Machine-learning estimates for possibly hypothetical materials (not simulated directly):

[ML-r²SCAN+rVV10] orthorhombic Cs2Np2S5 [#64]: net magnetic moment = 0.64 μB/atom
[ML-r²SCAN shifted to the HSE06 gap + SOC] orthorhombic Bi3InTe6 [#36]: refractive index at 589 nm (along c) = 4.4
[ML-DFT (r2SCAN)] trigonal La7Al17CrNi28 [#164]: resistivity times mean free path along worst axis = 36 ×10⁻¹⁶ Ω m²
[ML-r²SCAN+rVV10 shifted to the HSE06 gap] CdSe [Pmmn]: estimated onset above band gap = 0.06 eV
[ML-DFT (r2SCAN)] tetragonal NiCoPt2 [#123]: log moment slope with log volume = 0.4
[ML-r²SCAN + SOC] trigonal In2NF6 [#164]: conduction spin splitting = 0 meV
[ML-r²SCAN+rVV10] C12H17CrK4O18 [P-1]: electron density of states mass = 12 m_e
[ML-r²SCAN+rVV10 shifted to the HSE06 gap] triclinic Cs2AcGdS4 [#1]: birefringence at 589 nm = 0.08